Estimates for ideal, clean interfaces

With ML-r2SCAN+rVV10, we obtain for a film of C15 LuIr2(111) on rhombohedral MoS2(0001) (remark: this method failed a lab check: work of separation) a work of separation of 1.8 J/m².